MgCr2Te4 (P21/c) was studied in ML-r2SCAN, where its mean electron effective mass equals 1.33 m_e. C₈H₁₆N₂O₃ (P1̄, No. 2) was studied in ML-r2SCAN, where its mean electron effective mass equals 6.0 m_e. MgAgPO₄ (C2, No. 5) was studied in ML-r2SCAN, where its mean electron effective mass equals 0.55 m_e. Within ML-r2SCAN, ZrK₂O₃ (P3m1, No. 156) is found to have a mean electron effective mass of 0.86 m_e.